Machine-learning estimates, not calculations

ilmenite-type CaSnO3(0001) deposited on K3P(0001) by estimated r²SCAN+rVV10 => work of separation 1.29 J/m²